ML-r²SCAN on a learned potential's paths predicts that titanium vacancy diffusion in Ti₃ScC₂ (titanium scandium carbide) [R-3m] (path: the easiest) has an E_m of 2.7 eV. ML-r²SCAN on a learned potential's paths predicts that cobalt diffusing interstitially in CoBe₂Si (cobalt beryllium silicide) [Fm-3m] (path: the easiest) has an E_m of 0.7 eV. ML-HSE06 on a learned potential's paths predicts that cadmium vacancy diffusion in Cd1 O4 Sb2 [P4₂/mbc] (ion charge: 2, path: the easiest) has an E_m of 0.9 eV. ML-r²SCAN on a learned potential's paths gives gallium vacancy diffusion in B1 Ga7 N8 [Cm] (ion charge: 3, path: the easiest) an E_m of 1.8 eV. ML-r²SCAN on a learned potential's paths predicts that chromium vacancy diffusion in Cr-Hf compound Cr₅Hf₄ [I4/m] (path: the easiest) has an E_m of 1.2 eV. ML-r²SCAN on a learned potential's paths predicts that oxygen diffusing interstitially in SrY₂O₄ (strontium yttrium oxide) [Pnma] (ion charge: -2, path: the easiest) has an E_m of 0.7 eV. ML-HSE06 on a learned potential's paths predicts that Hf migration by the interstitial mechanism in Hf4Ge3SbPd4 [F-43m] (path: the easiest) has an E_m of 1.9 eV. ML-r²SCAN+U on a learned potential's paths predicts that oxygen vacancy diffusion in VO₂ (vanadium oxide) [P2₁/c] (ion charge: -2, path: the easiest) has an E_m of 0.5 eV. ML-HSE06 on a learned potential's paths predicts that O migration by the vacancy mechanism in W2Si3O12 [C2/c] (charge: -2, path: the easiest) has an E_m of 1.1 eV. ML-r²SCAN on a learned potential's paths predicts that O migration by the vacancy mechanism in RaSrTi2O6 [I4mm] (charge: -2, path: the easiest) has an E_m of 0.5 eV. ML-r²SCAN on a learned potential's paths predicts that lanthanum vacancy diffusion in Zr-La compound ZrLa₂ [P6/mmm] (path: the easiest) has an E_m of 0.4 eV. ML-r²SCAN on a learned potential's paths predicts that actinium diffusing interstitially in CaAc₂ZrO₆ (calcium actinium zirconium oxide) [P2₁/c] (ion charge: 2, path: the easiest) has an E_m of 0.9 eV. ML-r²SCAN on a learned potential's paths predicts that S migration by the vacancy mechanism in PtRh2S4 [Fd-3m] (path: the easiest) has an E_m of 1.2 eV. ML-r²SCAN on a learned potential's paths gives boron diffusing interstitially in MoB₂ (molybdenum boride) [R-3m] (path: the easiest) an E_m of 1.5 eV. ML-r²SCAN+U on a learned potential's paths gives La migration by the vacancy mechanism in La2CuRuO6 [P21/c] (charge: 3, path: the easiest) an E_m of 2.3 eV. ML-HSE06 on a learned potential's paths gives selenium vacancy diffusion in O3 Sc3 Se1 [R-3] (ion charge: 2, path: the easiest) an E_m of 2.2 eV.